Machine-learning estimates for possibly hypothetical materials

1. Pt3Sn on InGaAs2(001): ML-r2SCAN meta-GGA γ_int 0.4 J m⁻²
2. VPd3 on 3C-SiC(110): ML-r2SCAN meta-GGA γ_int 1.5 J m⁻²
3. PdSi on Ga2AsSb(001): ML-r2SCAN meta-GGA γ_int 0.5 J m⁻²
4. RhPb on InAlAs2(110): ML-r2SCAN meta-GGA γ_int 0.5 J m⁻²
5. NbIr on AlSb(110): ML-r2SCAN meta-GGA γ_int 0.7 J m⁻²
6. VIr3 on InAlAs2(110): ML-r2SCAN meta-GGA γ_int 1.1 J m⁻²
7. Y3Ge5 on 3C-SiC(110): ML-r2SCAN meta-GGA γ_int 1.9 J m⁻²
8. YIn on InP(100): ML-r2SCAN meta-GGA γ_int -0.9 J m⁻²
9. ScRh3 on β-Ga2O3(010): ML-r2SCAN meta-GGA γ_int 0.1 J m⁻²
10. PtIn2 on In2AsP(001): ML-r2SCAN meta-GGA γ_int 0.9 J m⁻²
11. Ru2B3 on Ge(100): ML-r2SCAN meta-GGA γ_int 1.3 J m⁻²
12. PtTe2 on AlGaN2(000-1): ML-r2SCAN meta-GGA γ_int 1.9 J m⁻²
13. TaPt2 on InAlAs2(001): ML-r2SCAN meta-GGA γ_int 1.0 J m⁻²
14. ZrAg on BeTe(110): ML-r2SCAN meta-GGA γ_int 0.0 J m⁻²
15. Hf on InGaAs2(110): ML-r2SCAN meta-GGA γ_int -0.7 J m⁻²
16. ZrNi2Ga on In2AsP(001): ML-r2SCAN meta-GGA γ_int 0.0 J m⁻²
17. Nb4N5 on β-Ga2O3(100): ML-r2SCAN meta-GGA γ_int 0.4 J m⁻²
18. ZrB2 on diamond(110): ML-r2SCAN meta-GGA γ_int 4.8 J m⁻²
19. NiBi2 on AlN(0001): ML-r2SCAN meta-GGA γ_int 2.0 J m⁻²
20. VPt3 on ZnS(110): ML-r2SCAN meta-GGA γ_int 1.3 J m⁻²
21. BaSi on AlGaN2(000-1): ML-r2SCAN meta-GGA γ_int 1.1 J m⁻²
22. Mo on InGaP2(001): ML-r2SCAN meta-GGA γ_int 0.7 J m⁻²
23. W2B on InP(001): ML-r2SCAN meta-GGA γ_int 1.5 J m⁻²
24. ReO3 on CdSe(0001): ML-r2SCAN meta-GGA γ_int 0.1 J m⁻²
25. ZrPt3 on Ga2AsSb(110): ML-r2SCAN meta-GGA γ_int 0.7 J m⁻²
26. Pd3B on SiGe(110): ML-r2SCAN meta-GGA γ_int -0.3 J m⁻²
27. ScSi on c-BN(001): ML-r2SCAN meta-GGA γ_int 2.4 J m⁻²
28. Zr2Ag on CdSe(0001): ML-r2SCAN meta-GGA γ_int -0.8 J m⁻²
29. HfGe2 on Si(111), with segregated C: ML-r2SCAN meta-GGA γ_int 0.9 J m⁻²
30. PdBi2 on BeTe(110): ML-r2SCAN meta-GGA γ_int 0.6 J m⁻²
31. PtGe2 on GaAs(100): ML-r2SCAN meta-GGA γ_int 0.8 J m⁻²
32. IrSn2 on AlP(001): ML-r2SCAN meta-GGA γ_int 1.1 J m⁻²